Cu3Ga4Cd3ScSe9S3(110) slab (C2221) | ML-r²SCAN | γ_surf: 0.43 J m⁻²
RbNbO2 (P21212) | ML-HSE06 | estimated band gap: 1.63 eV
non-crystalline As46Sb18Te36 | ML-r2SCAN+rVV10 (remark: a learned potential made the glass) | formation energy E_f: 0.10 eV/atom
Ag(100)/Sr2GeSe4(010) stack, coincidence cell 2 | ML-r2SCAN+rVV10 (remark: this method failed a lab check) | work of separation: 0.65 J m⁻²
copper palladium telluride Cu2Pd3Te4 (Cm), (20-1) face | ML-r2SCAN+rVV10 | WF: 4.88 eV
Ge24H32N6ZrO12 (P-1) | ML-r2SCAN+rVV10 | electron band mass: 2.61 m_0
Cu3SiTe(100) slab (P21) | ML-r2SCAN+rVV10 | γ_surf: 0.52 J m⁻²
a-B32Ni11W57 | ML-r²SCAN (remark: a learned potential made the glass; the modulus is about 15% above a fully relaxed glass's) | elastic modulus: 277 GPa
amorphous Mg2Y2O5 on Ga2AsP | ML-r2SCAN with hybrid band edges (remark: a learned potential made the glass; this method failed a lab check) | conduction-edge offset (Mg2Y2O5 minus Ga2AsP): 1.32 eV
potassium rubidium tantalum oxide K4RbTa5O15 (Pmm2), (120) face | ML-r²SCAN | γ_surf: 1.08 J m⁻²
Cd2TeBr3 (P21/c) | ML-r²SCAN | electronic part of the relative permittivity at the r²SCAN level: 4.79
In3La3Cs4Te2S15 (P1), S on the In site | ML-r2SCAN+rVV10 with HSE06 band edges (remark: further charges may be stable) | (0/-1) defect level above the top of the valence band: 0.98 eV